RbMgH3 in R-3m
functional: ML-r2SCAN
static dielectric constant ε0: 7.5

In20Bi11TlO48(001) slab in C2
functional: ML-r2SCAN
ionization potential: 5.49 eV

AlIrY in Pnma
functional: ML-r2SCAN
G-modulus: 40.0 GPa

MoV5(010) slab in Cmmm
functional: ML-RPBE
energy of hydrogen adsorption with the revised Perdew–Burke–Ernzerhof (RPBE) functional: -0.86 eV

1L-GaSe in contact with TiC(100)
functional: ML-r²SCAN+rVV10
work of separation without relaxation: 0.40 J/m^2

non-crystalline Ni93Zr7 (at.%)
functional: ML-r2SCAN
remark: a learned potential made the glass
mass density: 8.87 g/cc

Si0.65B0.23Pb0.12O0.512N0.835 glass
functional: ML-r²SCAN with HSE06's shift
remark: a learned potential made the glass; this method failed a lab check
estimated Tauc-plot optical bandgap: 4.01 eV

AlMo3Ga4 in Im-3m
functional: ML-r²SCAN, from the Fermi surface
mean plasma frequency: 4.65 eV

IrGa3Zn8O8N4(311) slab in Cmcm
functional: ML-r2SCAN
surface energy: 1.31 J/m^2

monolayer GeSe on TiS2
functional: ML-r²SCAN+rVV10
work of separation without relaxation: 0.38 J/m^2

InBe6AgTe8 in P-42m
functional: ML-r²SCAN+rVV10
bulk elastic modulus: 56 GPa

InZnMg2LiO5 in P1
functional: ML-r2SCAN
effective mass of a hole (m*h): 2.63 mₑ

SiS in Cmcm
functional: ML-r2SCAN
remark: without LO-TO splitting
highest-frequency Γ mode without LO–TO splitting: 572 cm-1

Au3Ru on amorphous SiO2
functional: ML-r2SCAN
remark: a learned potential made the glass; this method failed a lab check
WF_eff: 4.80 eV

Ti2PbBaO6 in Cmcm
functional: ML-r2SCAN
G-modulus: 51 GPa

ZrSc2SiP2S12 in P2_1
functional: ML-r²SCAN+rVV10
effective mass of a hole (m*h): 2.76 mₑ